Learned estimates of DFT results for materials that may not exist

Calculations on the (21-31) surface of Pd7MgBi13 (R3) with ML-RPBE yield a COOH adsorption energy (RPBE) of -0.20 eV.
Calculations on a (0001)-oriented surface of Li7Zn2 (P-3m1) with ML-RPBE yield an O adsorption energy (RPBE) of -2.22 eV.
Calculations on a (101)-oriented surface of ScAl2In2 (Pmmn) with an ML model of the study of adsorption in HSE06 (starting from r2SCAN's structures) yield a H adsorption energy (HSE06) of -0.37 eV.
Calculations on a (11-23)-oriented surface of MgAlFe9F2 (P6_3mc) with ML-DFT (r2SCAN) yield an adsorption energy E_ads of S at the r2SCAN level of -2.47 eV.